A fitted model's guesses for possibly hypothetical materials.

## MgS in Fm-3m, cubic, N dopant on a S site (N_S), in the growth that favours it most
ML-r2SCAN with HSE06 band edges results
remark: further charges may be stable
formation energy with Fermi level in mid gap: 1.18 eV

## crystalline HfWC2 on amorphous ZrO2
ML-DFT (r2SCAN) results
remark: a learned potential made the glass; this method failed a lab check
effective work function: 3.90 eV

## NbB/InP(100) interface
ML-r2SCAN with HSE06 band edges results
remark: this method failed a lab check
electron barrier: 0.41 eV

## NaTaO3–KTaO3 heterointerface, (001) orientation, at the in-plane lattice constant of LaAl0.75Sc0.25O3
an ML model of a dielectric-dependent hybrid+SOC results
remark: this method failed a lab check
hole barrier from the first layer into the second: -0.13 eV

## Al2Fe3Co10Si2Ge4 in Cmcm, orthorhombic
ML-DFT (r2SCAN) results
plasma frequency: 3.89 eV

## Sc3RuC4/Ga2AsSb(110) interface
ML-DFT (r2SCAN) results
interface energy: -0.05 J/m²

## (001) KAgSe surface in Pnma, orthorhombic, from the bulk band edges
ML-hybrid DFT (HSE06) results
ionization potential: 4.13 eV

## In(101) coating on O-terminated PtCoO2(0001) (delafossite type)
ML-r2SCAN+rVV10 results
remark: this method failed a lab check
work of separation: 2.60 J/m²

## NaYO2 in R-3m, rhombohedral
ML-hybrid DFT (HSE06) results
electronic permittivity: 3.18

## LiAsF6 in R-3, rhombohedral, Si dopant on an As site (Si_As), in the growth that favours it most
ML-r2SCAN with HSE06 band edges results
remark: further charges may be stable
formation energy with Fermi level in mid gap: 0.11 eV

## Mn3In2F8 in C2/m, monoclinic
ML-r2SCAN+U and HSE06 results
electronic permittivity: 2.65

## LaH2/Ge(111) interface
ML-DFT (r2SCAN) results
interface energy: -0.29 J/m²

## P-3m1 MgO2H2(0001) on P-3m1 BaMg2Sb2(0001), fit 2
ML-r2SCAN+rVV10 with HSE06 band edges results
valence offset (film less substrate): -4.26 eV

## ordered GaP0.5As0.5 in I-42d, tetragonal, paired As-on-P and P-on-As antisites, charge: 0
ML-r2SCAN+rVV10 results
energy to exchange two nearby atoms: 0.11 eV

## non-crystalline Ti-La-O (cation ratio Ti:La = 87:13)
ML-r2SCAN+rVV10 results
remark: a learned potential made the glass
formation energy: -3.40 eV/atom

## (102) LuMnAlSi2 surface in P4/nmm, tetragonal
ML-DFT (PBEsol) results
work function: 4.17 eV

## Bi(0001) coating on LaScO3(001) (orthorhombic perovskite type)
ML-r2SCAN+rVV10 with HSE06 band edges results
electron barrier: 3.11 eV

## amorphous Co52Sr36Si12 oxide
ML-DFT (r2SCAN) results
remark: a learned potential made the glass
formation energy: -2.58 eV/atom

## SrCeO3 in R3c, rhombohedral
ML-hybrid DFT (HSE06) results
predicted band gap: 4.32 eV

## R-3m KErS2(10-14) on R-3m CuInO2(01-12)
ML-r2SCAN+rVV10 with HSE06 band edges results
remark: 4f levels left out
valence offset (film less substrate): -0.30 eV

## ScAl3 on c-BN(110)
ML-r2SCAN with HSE06 band edges results
remark: this method failed a lab check
electron barrier: 2.67 eV

## Ba2Al2Te5 in Pbca
ML-DFT (r2SCAN) results
mean lattice thermal conductivity with one isotope of each element at 300 K by the Boltzmann equation in r2SCAN: 0.62 W/(m K)

## CoAl(110) coating on MgAl2O4(001) (spinel type)
ML-r2SCAN+rVV10 results
remark: this method failed a lab check
work of separation: 0.70 J/m²

## (10-2) Zr3TeO8 surface in P1, triclinic, from the bulk band edges
ML-hybrid DFT (HSE06) results
ionization potential: 6.54 eV